At the ML-r2SCAN+rVV10 level, K5LiF6 (#12) shows a hole mass of 10 m_e. At the ML-HSE06 level, the (10-10) surface of KAlGeO4 (P63) (from the bulk band edges) shows an ionization energy of 7.6 eV. At the ML-r2SCAN+rVV10 with HSE06 band edges level, nitrogen at the selenium position (N_Se) in LuAsSe3 (#12) (remark: further charges may be stable) shows a transition level above valence band (0/-1) of 0.2 eV. At the ML-r²SCAN level, the (110) surface of Nb6OsPt (Pm-3) shows a work function of 3.9 eV. According to an ML model of a dielectric-dependent hybrid + SOC, β-ScGaO3/β-In0.25Ga1.75O3 on β-Al1.25In0.5Ga0.25O3(−201) (remark: this method failed a lab check) has a hole barrier from the first layer into the second of -0.1 eV. According to ML-r²SCAN, an isolated Sc solute atom in silver (#225) has a heat of solution from its element of -0.5 eV. At the ML-r²SCAN level, Sb3Al deposited on ZrO2 (remark: a learned potential made the glass; this method failed a lab check) shows an effective work function of 3.9 eV. At the ML-r2SCAN+rVV10 level, bilayer VNi2Se2 (remark: this method failed a lab check) shows a work of separation of 0.39 J/m². According to ML-r2SCAN+rVV10, ML ZrSe2/Fe(110) has a unrelaxed work of separation of 1.6 J/m². According to ML-r²SCAN, Sr3Pd deposited on ZrO2, with 7 O/nm² at the interface (remark: a learned potential made the glass; this method failed a lab check) has an effective work function of 3.6 eV. At the ML-r²SCAN level, PdZnS2 (Pmmm) shows a bulk modulus of 87 GPa. According to ML-r²SCAN, crystalline Pd on amorphous HfO2 (remark: a learned potential made the glass) has a unrelaxed work of separation of 1.1 J/m².